These notes report only estimates from a machine-learned model of what the named methods would give, not calculations or measurements. Some random noise has been added.

Checked the ML-estimated r2SCAN relaxed work of adhesion for an interface holding 11.0 O atoms per square nanometre between Ta(110) and rock salt-type NaCl(001) (remark: not checked against measurements) and got about 0.0 J/m².
The work of separation that ML-estimated r2SCAN assigns to Ir(111) deposited over 0.14 ML of N on ZrO2(-111) (baddeleyite structure) (remark: not checked against measurements) is 0.6 J/m².
Density functional theory with ML-estimated r2SCAN puts the relaxed film-substrate work of separation for an interface holding 1.1e15 atoms/cm² of H between Ag(111) and C49-type TiSi2(001) (remark: not checked against measurements) at 0.8 J/m².
Note on the Ga(010)/NiSi2(110) (fluorite structure) interface after the addition of 1.12 ML of S (remark: this method has passed no lab check, and failed one on pairs that react): relaxed separation energy per unit area with ML-estimated r2SCAN+rVV10 is about 0.9 J/m².
The ML-estimated r2SCAN result for the work of adhesion (energy per area to part the interface into relaxed surfaces, leaving the impurity where the energy is lower) of the Ag(001)-on-In2O3(0001) (corundum structure) interface carrying 1.1e15 Cl atoms per square centimetre (remark: not checked against measurements) is 0.1 J/m².
If you need the work of adhesion (energy per area to part the interface into relaxed surfaces, leaving the impurity where the energy is lower) for a film of Pd(111) on VB(111) (CrB structure) with F at a coverage of 0.88 ML at the interface (remark: this method has passed no lab check, and failed one on pairs that react), ML-estimated r2SCAN+rVV10 gives 0.4 J/m2.
